Surrogate-model predictions

ML-HSE06 gives the Na(i)–Be(Al) center in alpha-alumina [R-3c] a pairing energy (Be(Al)^{-1} + Na(i)^{-1} ⇌ (Be(Al)-Na(i))^{-2}, > 0 is attractive) of 0.24 eV.
surrogate HSE06 predicts that the K(i)–Ca(Sn) center in rutile tin dioxide has a pairing energy (neutral pair from neutral constituents, > 0 is attractive) of 2.84 eV.